# Properties predicted by machine learning for real and hypothetical materials (not calculations)

| Formula | Space group | Functional | WF [eV] |
|---|---|---|---|
| hexagonal Y<sub>2</sub>Co<sub>3</sub>Ru (10-10) | P6<sub>3</sub>/mmc, No. 194 | ML-DFT (r2SCAN) | 2.98 |